formula & symmetry & case & functional & result \\
\hline
PbPtS3 & Pnma & temperature: 300 & ML-r2SCAN+rVV10 & Tr(κL)/3 of the isotopically pure material at room temperature (BTE, r2SCAN functional) 3.8 W/(m K) \\
trigonal O8SnW3 & P3m1 & temperature: 300 & ML-r²SCAN & Tr(κL)/3 of the isotopically pure material at room temperature (BTE, r2SCAN functional) 7.9 W/(m K) \\
orthorhombic BBe2LiO4 & Pmn2_1 & at 300 K & ML-r²SCAN & lattice thermal conductivity κ_pure of isotopically pure material 68 W/(m K) \\
orthorhombic AlLuO3 & - & at 300 K & ML-r²SCAN & lattice thermal conductivity κ_pure of isotopically pure material 10.9 W/(m K) \\
monoclinic O4OsTb & P2_1/c & at 300 K & ML-r²SCAN & lattice thermal conductivity κ_pure of isotopically pure material 4.7 W/(m K) \\
orthorhombic HgMg2Te3 & Cmc2_1 & temperature: 300 & ML-r²SCAN & Tr(κL)/3 of the isotopically pure material at room temperature (BTE, r2SCAN functional) 1.33 W/(m K) \\
rhombohedral ordered Sb2Se2.5S0.5 & R3m & at 300 K & ML-r2SCAN+rVV10 & lattice thermal conductivity κ_pure of isotopically pure material 1.17 W/(m K) \\
orthorhombic BaLaO5Sb & P2_12_12_1 & at 300 K & ML-r²SCAN & lattice thermal conductivity κ_pure of isotopically pure material 1.83 W/(m K) \\
monoclinic MnO8P2Sr2 & P2_1/c & at 300 K & ML-r2SCAN+U & lattice thermal conductivity κ_pure of isotopically pure material 1.32 W/(m K) \\
monoclinic BLiO8S2 & P2/c & at 300 K & ML-r²SCAN & lattice thermal conductivity κ_pure of isotopically pure material 2.08 W/(m K) \\
orthorhombic As2Cd2CuO8 & P2_12_12 & at 300 K & ML-r²SCAN & lattice thermal conductivity κ_pure of isotopically pure material 1.96 W/(m K) \\
triclinic ordered CsRbNa0.5Li0.5TlF6 & P-1 & at 300 K & ML-r²SCAN & lattice thermal conductivity κ_pure of isotopically pure material 0.62 W/(m K) \\
monoclinic ErO4Sn & P2/c & - & ML-r²SCAN & Tr(κL)/3 of the isotopically pure material at room temperature (BTE, r2SCAN functional) 6.1 W/(m K) \\
monoclinic Li3O6SbZn2 & C2/m & - & ML-r²SCAN & Tr(κL)/3 of the isotopically pure material at room temperature (BTE, r2SCAN functional) 3.3 W/(m K) \\
orthorhombic Cs2PdSe2 & Cmc2_1 & at 300 K & ML-r²SCAN & lattice thermal conductivity κ_pure of isotopically pure material 1.32 W/(m K) \\
triclinic S3Sn & P-1 & - & ML-r²SCAN & Tr(κL)/3 of the isotopically pure material at room temperature (BTE, r2SCAN functional) 2.33 W/(m K) \\
orthorhombic BaBr6K4 & Cmcm & at 300 K & ML-r2SCAN+rVV10 & lattice thermal conductivity κ_pure of isotopically pure material 0.59 W/(m K) \\
triclinic ordered Si0.875Sn0.125F4 & P-1 & at 300 K & ML-r²SCAN & lattice thermal conductivity κ_pure of isotopically pure material 1.12 W/(m K) \\
Sc2WN4 & Fd-3m & temperature: 300 & ML-r²SCAN & Tr(κL)/3 of the isotopically pure material at room temperature (BTE, r2SCAN functional) 20.0 W/(m K) \\
trigonal Al2C2Sr & P-3m1 & temperature: 300 & ML-r²SCAN & Tr(κL)/3 of the isotopically pure material at room temperature (BTE, r2SCAN functional) 21.2 W/(m K) \\
rhombohedral NbO12P3Ti & R3c & at 300 K & ML-r²SCAN & lattice thermal conductivity κ_pure of isotopically pure material 1.41 W/(m K) \\
triclinic GaMnNpO6 & P-1 & at 300 K & ML-r2SCAN+U & lattice thermal conductivity κ_pure of isotopically pure material 7.0 W/(m K) \\
monoclinic CaCr2O6Te & P2_1/c & at 300 K & ML-r2SCAN+U & lattice thermal conductivity κ_pure of isotopically pure material 5.4 W/(m K) \\
tetragonal Cd2CuGaSe4 & I-42m & - & ML-r²SCAN & Tr(κL)/3 of the isotopically pure material at room temperature (BTE, r2SCAN functional) 4.0 W/(m K) \\